Surrogate-model predictions

{"formula": "CsPbBr₃(100) (Pm3̄m) covered by SnF₃(100) (Fm3̄m)", "xc": "ML-r²SCAN+rVV10", "ideal work of separation (W_sep) [J/m²]": 0.4}
{"formula": "CoSn(202̄1) (P6/mmm) covered by NiSb(101̄0) (P6₃/mmc)", "xc": "ML-r²SCAN+rVV10", "ideal work of separation (W_sep) [J/m²]": 1.6}
{"formula": "P63/mmc Cr2AlC(0001) on P4/mmm MnPd(001)", "xc": "ML-r²SCAN+rVV10", "ideal work of separation (W_sep) [J/m²]": 4.8}
{"formula": "KBr(110) (Fm3̄m) covered by CoB(210) (Pnma)", "xc": "ML-r²SCAN+rVV10", "remark": "this method failed a lab check: work of separation", "ideal work of separation (W_sep) [J/m²]": 0.5}